Li-doped Cu at 850 K by ML-r²SCAN => Gibbs free energy of grain boundary segregation -0.23 eV
Y-doped Au at 750 K by ML-r²SCAN => Gibbs free energy of grain boundary segregation -0.40 eV
Ge-doped Cu at 800 K by ML-r²SCAN => Gibbs free energy of grain boundary segregation -0.38 eV
Se-doped Al at 900 K by ML-r²SCAN => Gibbs free energy of grain boundary segregation -0.87 eV
Tl-doped Co at 800 K by ML-r²SCAN => Gibbs free energy of grain boundary segregation -0.91 eV
As-doped W at 650 K by ML-r²SCAN => Gibbs free energy of grain boundary segregation -1.86 eV
Re in Cu at 500 K by ML-r²SCAN => Gibbs free energy of grain boundary segregation -0.26 eV
I-doped Co at 450 K by ML-r²SCAN => Gibbs free energy of grain boundary segregation -1.29 eV
V-doped W at 900 K by ML-r²SCAN => Gibbs free energy of grain boundary segregation -0.15 eV
Sb-doped Ni at 550 K by ML-r²SCAN => Gibbs free energy of grain boundary segregation -0.74 eV
B in hcp Co at 650 K by ML-r²SCAN => Gibbs free energy of grain boundary segregation -1.30 eV
Mg-doped Pt at 800 K by ML-r²SCAN => Gibbs free energy of grain boundary segregation 0.05 eV
K dissolved in Co (hcp) at 550 K by ML-r²SCAN => Gibbs free energy of grain boundary segregation -1.75 eV
H in Al at 850 K by ML-r²SCAN => Gibbs free energy of grain boundary segregation -0.18 eV
Tl dissolved in Co (hcp) at 550 K by ML-r²SCAN => Gibbs free energy of grain boundary segregation -0.83 eV
S-doped Ru at 900 K by ML-r²SCAN => Gibbs free energy of grain boundary segregation -1.62 eV